{"formula": "Sr2LaErO5", "sg": "Pnma", "xc": "ML-r2SCAN", "ε(0)": 20.9}
{"formula": "PbAl2O4", "sg": "Cm", "xc": "ML-r2SCAN", "ε(0)": 22.1}
{"formula": "CsYS2", "sg": "R-3m", "xc": "ML-r²SCAN and r²SCAN+rVV10", "ε(0)": 11.5}
{"formula": "Nb2 O9 Sr4", "sg": "P-3c1, No. 165", "xc": "ML-r²SCANh", "ε(0)": 14.6}